Estimates, from a fitted model

# ML-estimated refractive index; ML-estimated volume per atom [Å³/atom]
Ca<sub>3</sub>In(BSe<sub>3</sub>)<sub>3</sub> = 2.4 23.7
YPMnO = 2.5 15.94
orthorhombic selenium(VI) fluoride (Pnma) = 1.3 14.81
BaCsF<sub>3</sub> = 1.5 23.5
Sr<sub>0.7</sub>Ba<sub>0.3</sub>FeO<sub>2.5</sub> = 2.2 13.63
In<sub>6</sub>GeTe<sub>10</sub> = 3.2 34.3
RbBaFe2F9 = 1.5 15.13
Dy4Ho3Rh3S4O11 = 2.5 14.57